Estimates, from a fitted model

Yes — the room-temperature ML-estimated static relative permittivity of Tl3AsSe2.97S0.03 is 26.

Yes — the room-temperature ML-estimated static relative permittivity of SbAuO4 [#15] is 6.4.

Yes — the room-temperature ML-estimated static relative permittivity of Ce3MoS8 [Fm-3m] is 12.

Yes — the room-temperature ML-estimated static relative permittivity of LiCaC3N3O3 [#15] is 7.0.

Yes — the room-temperature ML-estimated static relative permittivity of Nd2CrRuO6 is 19.

Yes — the room-temperature ML-estimated static relative permittivity of Ca4NdLa3O10 is 22.

Yes — the room-temperature ML-estimated static relative permittivity of Cu4TbB3O10 is 9.